Estimates for ideal, clean interfaces

orthorhombic Y4C5 (010) grown on orthorhombic ZrSi (001) was studied in ML-estimated r²SCAN+rVV10, where its work of separation (WoS) equals 2.65 J/m2.
Within ML-estimated r²SCAN+rVV10, fcc Au (100) grown on orthorhombic LaAsTe (001) (remark: this method failed a lab check: work of separation) is found to have a work of separation (WoS) of 1.46 J/m2.
Within ML-estimated r²SCAN+rVV10, orthorhombic Sb2Se3 (100) grown on trigonal SrMg2Sb2 (0001) is found to have a work of separation (WoS) of 0.37 J/m2.
tetragonal Sr3Ti2O7 (001) grown on trigonal La2O2S (01-11) was studied in ML-estimated r²SCAN+rVV10, where its work of separation (WoS) equals 1 J/m2.